# A fitted model's guesses for materials that may not exist (not calculations)

Task: estimate the ML-r²SCAN result for Ir4Cu9Al7 (No. 200).
Answer: enthalpy of formation -0.4 eV atom⁻¹

Task: estimate the ML-r²SCAN result for ReTi4Yb3N8 (No. 174).
Answer: enthalpy of formation -1.6 eV atom⁻¹

Task: estimate the ML-r²SCAN result for Th8Cd4Pt3Au3 (I422).
Answer: enthalpy of formation -0.7 eV atom⁻¹

Task: estimate the ML-r²SCAN result for Hf3Ti5Sn2O20 (Pc).
Answer: enthalpy of formation -3.2 eV atom⁻¹

Task: estimate the ML-r²SCAN result for Au3Cu2Pd2 (No. 12).
Answer: enthalpy of formation -0.1 eV atom⁻¹

Q: What does ML-r²SCAN give for Au2Pd5Ca4 (No. 10)?
A: The enthalpy of formation is -0.7 eV atom⁻¹.

Task: estimate the ML-r²SCAN result for RuNiTa2 (No. 139).
Answer: enthalpy of formation -0.2 eV atom⁻¹

Q: What does ML-r²SCAN give for Ca6AuPt2 (No. 12)?
A: The enthalpy of formation is -0.7 eV atom⁻¹.

Q: What does ML-r²SCAN give for GaPIr2PdRh2 (No. 123)?
A: The enthalpy of formation is -0.4 eV atom⁻¹.

Task: estimate the ML-r²SCAN result for WPtBaO6 (No. 149).
Answer: enthalpy of formation -2.0 eV atom⁻¹

Task: estimate the ML-r²SCAN result for TiHf2RbN4 (No. 160).
Answer: enthalpy of formation -1.6 eV atom⁻¹

Q: What does ML-r2SCAN+rVV10 give for C23H14Cl2O (No. 145)?
A: The enthalpy of formation is 0.0 eV atom⁻¹.

Q: What does ML-r²SCAN give for RuRh2Ga3 (P4/mmm)?
A: The enthalpy of formation is -0.6 eV atom⁻¹.

Task: estimate the ML-r²SCAN result for Pd2Ta4C3 (No. 47).
Answer: enthalpy of formation -0.5 eV atom⁻¹

Task: estimate the ML-r2SCAN+rVV10 result for ordered W0.5Mo0.5S4 (No. 1).
Answer: enthalpy of formation -0.6 eV atom⁻¹

Task: estimate the ML-r²SCAN result for Al8Pd2La (No. 12).
Answer: enthalpy of formation -0.5 eV atom⁻¹